Learned estimates of DFT results for real and hypothetical materials (not first-principles results)

Calculations on amorphous HfMgO3 on 3C-SiC with ML-r2SCAN with hybrid band edges (remark: a learned potential made the glass; this method failed a lab check) yield a conduction band discontinuity (HfMgO$_{3}$ minus 3C-SiC) of 2.81 eV.